These calculated values have been blurred a little, so none is exact

compound, symmetry, system, functional, remark, result
ferroelectric orthorhombic hafnium oxide, -, La_Hf–F_O center, approximate DFT-HSE06, -, binding energy (positive if they attract) (F_O(-1) + La_Hf(-1) → F_O–La_Hf(-2)) 0.6 eV
ordered Hf0.5Zr0.5O2, #7, "Ti_Hf–N_O center, atomically ordered alloy", approximate DFT-HSE06, -, binding energy (positive if they attract) (Fermi level at mid-gap) 0.16 eV
bixbyite In2O3, Ia-3, Ti on In's site next to a vacancy of O, approximate DFT-HSE06, -, binding energy (positive if they attract) (Fermi level at mid-gap) -0.67 eV
zinc-blende InP, F-43m, C on P's site next to Zn on In's site, approximate DFT-HSE06, C_P–Zn_In(+2) can rearrange into a lower defect; the host may rearrange around C_P–Zn_In(+2), binding energy (positive if they attract) (C_P(-1) + Zn_In(-1) + 4 h⁺ → C_P–Zn_In(+2)) 0.08 eV